Machine-learning estimates, not calculations

We ran ML-predicted HSE06 on the Sr_Si-As_N associate in β-Si3N4 and found that its binding energy (positive if they attract) (between neutral defects) is 2.53 eV.

We ran ML-estimated HSE06 on Si on Ca's site next to interstitial H in CaF2 (Fm-3m) and found that its binding energy (positive if they attract) (Si_Ca(+2) + H_i(+1) → Si_Ca–H_i(+3)) is 0.11 eV.

We ran ML-predicted HSE06 on Be on In's site next to Li on In's site in zinc-blende InP (F-43m) and found that its binding energy (positive if they attract) (between neutral defects) is 0.55 eV.

When the Zn_Ge-In_Ge associate in Ge is calculated with ML-HSE06, the binding energy (positive if they attract) (Fermi level at the valence band's top) is 0.06 eV.

We ran estimated HSE06 on the Be_i-Na_Ga associate in monoclinic Ga2O3 and found that its binding energy (positive if they attract) (Fermi level at the conduction band's bottom) is 2.14 eV.

When the Na_i-Y_Zn associate in zincblende ZnS (F-43m) is calculated with surrogate HSE06, the binding energy (positive if they attract) (Y_Zn(+1) + Na_i(+1) → Y_Zn–Na_i(+2)) is -0.28 eV.

When the F_i-Au_C associate in 4H-SiC is calculated with ML-HSE06, the binding energy (positive if they attract) (Au_C(0) + F_i(-1) → Au_C–F_i(-1)) is 1.08 eV.

When the Sr_Si-Ge_Si associate in alpha-quartz SiO2 is calculated with surrogate HSE06, the binding energy (positive if they attract) (Ge_Si(0) + Sr_Si(0) → Ge_Si–Sr_Si(0)) is 0.48 eV.

When the Si_Sb-Mg_Ga associate in GaSb is calculated with surrogate HSE06, the binding energy (positive if they attract) (Mg_Ga(-1) + Si_Sb(-1) + h⁺ → Mg_Ga–Si_Sb(-1)) is -0.04 eV.

We ran ML-HSE06 on the Y_Cd-C_Te associate in CdTe and found that its binding energy (positive if they attract) (Fermi level at the valence band's top) is 0.44 eV.

We ran ML-predicted HSE06 on Ag on Al's site next to a vacancy of O in theta-Al2O3 (C2/m) and found that its binding energy (positive if they attract) (Ag_Al(-2) + v_O(+2) → Ag_Al–v_O(0)) is 3.7 eV.

When the Sn_Ti-P_Ti associate in rutile TiO2 is calculated with ML-predicted HSE06, the binding energy (positive if they attract) (P_Ti(+1) + Sn_Ti(0) → P_Ti–Sn_Ti(+1)) is 0.04 eV.

When the Sr_Ga-F_As associate in CuAu-I ordered In0.5Ga0.5As (P-4m2) (long-range-ordered alloy) is calculated with estimated HSE06, the binding energy (positive if they attract) (Fermi level at mid-gap) is 1.78 eV.

When Mn on Si's site next to Zr on Hf's site in HfSiO4 (I41/amd) is calculated with ML-estimated HSE06, the binding energy (positive if they attract) (Mn_Si(-3) + Zr_Hf(-1) → Mn_Si–Zr_Hf(-4)) is -0.41 eV.

When the Cl_Se-Ba_W associate in 2H-WSe2 is calculated with ML-predicted HSE06, the binding energy (positive if they attract) (Ba_W(-2) + Cl_Se(+1) → Ba_W–Cl_Se(-1)) is 1.67 eV.

When the Fe_i-Co_i associate in bixbyite In2O3 is calculated with estimated HSE06, the binding energy (positive if they attract) (Co_i(+2) + Fe_i(+2) → Co_i–Fe_i(+4)) is -1.17 eV.

We ran surrogate HSE06 on Sr on Zr's site next to Ta on Zr's site in monoclinic ZrO2 (P21/c) and found that its binding energy (positive if they attract) (Sr_Zr(-2) + Ta_Zr(0) → Sr_Zr–Ta_Zr(-2)) is 0.13 eV.

When Fe on C's site next to interstitial F in C (Fd-3m) is calculated with ML-estimated HSE06, the binding energy (positive if they attract) (Fermi level at mid-gap) is 1.16 eV.

When the Ti_Ga-Al_Ga associate in GaN is calculated with ML-predicted HSE06, the binding energy (positive if they attract) (between neutral defects) is 0.01 eV.

We ran surrogate HSE06 on interstitial N next to interstitial Si in diamond cubic Si (Fd-3m) and found that its binding energy (positive if they attract) (N_i(0) + Si_i(+1) → N_i–Si_i(+1)) is 3.5 eV.

We ran ML-predicted HSE06 on N on O's site next to Y on Mg's site in MgO (Fm-3m) and found that its binding energy (positive if they attract) (Fermi level at mid-gap) is 0.8 eV.

We ran ML-HSE06 on the Ge_i-Be_i associate in zincblende Si0.5Ge0.5 (F-43m) (long-range-ordered alloy) and found that its binding energy (positive if they attract) (Be_i(0) + Ge_i(0) → Be_i–Ge_i(0)) is 1.07 eV.

When Hf on Zn's site next to P on Te's site in ZnTe (F-43m) is calculated with estimated HSE06, the binding energy (positive if they attract) (Hf_Zn(+2) + P_Te(-1) → Hf_Zn–P_Te(+1)) is 0.93 eV.

When the I_O-As_O associate in sinoite (Si2N2O) is calculated with ML-predicted HSE06, the binding energy (positive if they attract) (between neutral defects) is 3.28 eV.